# Properties predicted by machine learning for materials that may not exist

According to ML-r2SCAN, amorphous Fe80B9Ta7Cr4 (remark: a learned potential made the glass) has a formation energy per atom of 0.13 eV/atom.